Machine-learning estimates, not calculations

When Pd migration by the interstitial mechanism in Ga2O3 in C2/m (β-phase, charge +3) is calculated with surrogate r2SCAN, the migration barrier is 0.94 eV.
We ran ML-estimated r2SCAN on Ga(i) diffusion in orthorhombic disilicon dinitride oxide (q=+3) and found that its migration barrier is 0.73 eV.
We ran surrogate r2SCAN on Be(i) diffusion in garnet YAG (q=+2) and found that its migration barrier is 0.89 eV.
When N(i) diffusion in cuprite copper(I) oxide (q=-1) is calculated with ML-predicted r2SCAN, the migration barrier is 1.03 eV.
We ran estimated HSE06 on Pd(i) diffusion in bixbyite scandia (q=+2) and found that its migration barrier is 2 eV.
When diffusion of Ca-site Sn via Ca vacancies in fluorite-type calcium fluoride (q=-2) is calculated with ML-estimated r2SCAN, the migration barrier is 2.05 eV.
We ran ML-HSE06 on diffusion of F-site As via F vacancies in orthorhombic yttrium fluoride (q=-1) and found that its migration barrier is 1.55 eV.
When P(i) diffusion in bixbyite yttria (q=+3) is calculated with ML-r2SCAN, the migration barrier is 1.73 eV.